Predictions of a model fitted to DFT for materials that may not exist (not simulated directly)

1. a-Si32W29C14N25 (density 2.537 g/cm³): ML-r2SCAN+rVV10 (remark: a learned potential made the glass) formation energy per atom (E_form) -0.2 eV atom⁻¹
2. amorphous Al81Se11Zn8 oxide: ML-r2SCAN+rVV10 (remark: a learned potential made the glass) formation energy per atom (E_form) -2.9 eV atom⁻¹
3. a-Ge2Se89Te9: ML-r2SCAN+rVV10 (remark: a learned potential made the glass) formation energy per atom (E_form) 0.1 eV atom⁻¹
4. a-P35Si55Se10: ML-r2SCAN+rVV10 (remark: a learned potential made the glass) formation energy per atom (E_form) 0.0 eV atom⁻¹
5. amorphous 44.9In2O3-43.5SnO2-11.6ZnO (mol%): ML-r2SCAN+rVV10 (remark: a learned potential made the glass) formation energy per atom (E_form) -1.8 eV atom⁻¹
6. amorphous 46.2HfO2-20La2O3-20Al2O3-13.8K2O (mol%): ML-r2SCAN+rVV10 (remark: a learned potential made the glass) formation energy per atom (E_form) -3.4 eV atom⁻¹
7. a-S23Se77: ML-r2SCAN+rVV10 (remark: a learned potential made the glass) formation energy per atom (E_form) 0.1 eV atom⁻¹
8. amorphous 88.2SiO2-7.5Na2O-4.3TiO2 (mol%): ML-r2SCAN+rVV10 (remark: a learned potential made the glass) formation energy per atom (E_form) -2.9 eV atom⁻¹
9. amorphous 79.5SiO2-10.8Y2O3-9.6Al2O3 (mol%): ML-r2SCAN+rVV10 (remark: a learned potential made the glass) formation energy per atom (E_form) -3.2 eV atom⁻¹
10. a-Si0.94Ba0.06O1.031N0.606: ML-r2SCAN+rVV10 (remark: a learned potential made the glass) formation energy per atom (E_form) -2.2 eV atom⁻¹
11. amorphous 88.2ZnO-9.2MgO-2.6Ga2O3 (mol%): ML-r2SCAN+rVV10 (remark: a learned potential made the glass) formation energy per atom (E_form) -1.7 eV atom⁻¹
12. amorphous 39.9In2O3-54.5ZnO-5.6HfO2 (mol%): ML-r2SCAN+rVV10 (remark: a learned potential made the glass) formation energy per atom (E_form) -1.8 eV atom⁻¹
13. a-C50H24Si17N9 (density 2.643 g/cm³): ML-r2SCAN+rVV10 (remark: a learned potential made the glass) formation energy per atom (E_form) 0.1 eV atom⁻¹
14. amorphous C29N25H23Si23 at 1.854 g/cm³: ML-r2SCAN+rVV10 (remark: a learned potential made the glass) formation energy per atom (E_form) -0.2 eV atom⁻¹
15. amorphous 36.3In2O3-25Ga2O3-38.7SnO2 (mol%): ML-r2SCAN+rVV10 (remark: a learned potential made the glass) formation energy per atom (E_form) -1.8 eV atom⁻¹
16. amorphous C85H15 at 2.771 g/cm³: ML-r2SCAN+rVV10 (remark: a learned potential made the glass) formation energy per atom (E_form) 0.5 eV atom⁻¹